amorphous B38Ta25Y25Te12 oxide by ML-r2SCAN (remark: a learned potential made the glass) => static k value 13
a-TaBiOx (Ta:Bi = 97:3) by ML-r2SCAN (remark: a learned potential made the glass) => static k value 20
a-Sr-Si-O-N (cation ratio Sr:Si = 54:46, N/(N+O) = 0.91) by ML-r2SCAN (remark: a learned potential made the glass) => static k value 13
a-TaBOx (Ta:B = 81:19) by ML-r2SCAN (remark: a learned potential made the glass) => static k value 16
a-Ga–B–O (72 at.% Ga, 13 at.% B and 15 at.% O, density 2.239 g/cm³) by ML-r2SCAN (remark: a learned potential made the glass) => static k value 19
amorphous B oxynitride with 13% N by ML-r2SCAN (remark: a learned potential made the glass) => static k value 3.8
amorphous In93Cu7 oxynitride with 68% N by ML-r2SCAN (remark: a learned potential made the glass) => static k value 20
a-SiBPAlOx (Si:B:P:Al = 49:42:6:3) by ML-r2SCAN (remark: a learned potential made the glass) => static k value 3.7
a-SiAlBOx (Si:Al:B = 51:44:5) by ML-r2SCAN (remark: a learned potential made the glass) => static k value 5.3
a-TaTiTeNbOx (Ta:Ti:Te:Nb = 41:29:25:5) by ML-r2SCAN (remark: a learned potential made the glass) => static k value 22
amorphous Ta62Ti21Hf17 oxide by ML-r2SCAN (remark: a learned potential made the glass) => static k value 20
a-Ge–P–Te–Se (15 at.% Ge, 13 at.% P, 28 at.% Te and 44 at.% Se) by ML-r2SCAN (remark: a learned potential made the glass) => static k value 14